Machine-learning estimates, not calculations

Formula	Functional	Remark	W_sep [J m-2]
Im-3m Nb(110) on Fm-3m ZrN(100)	ML-r²SCAN+rVV10	-	3.09
tetragonal Ta3B2(110) on a tetragonal WB(001) substrate	ML-r²SCAN+rVV10	-	5.43
tetragonal TiAlN2(110) [rock salt (100)] on a chalcopyrite CuAlTe2(001) substrate	ML-r²SCAN+rVV10	this method failed a lab check: work of separation	0.65
cubic Ca3BiN(110) on a trigonal GeO2(01-11) substrate	ML-r²SCAN+rVV10	-	2.43
P42/mnm MgTa2O6(100) on Fm-3m NaF(100)	ML-r²SCAN+rVV10	-	0.29
rhombohedral IrF3(0001) on a palmierite-type Ba3V2O8(0001) substrate	ML-r²SCAN+rVV10	-	1.49
pyroxene-type BiGaO3(100) on a rhombohedral MgCN2(01-12) substrate	ML-r²SCAN+rVV10	-	1.01
hexagonal Pt2B(10-10) on a rhombohedral ZrCl2(0001) substrate	ML-r²SCAN+rVV10	this method failed a lab check: work of separation	0.38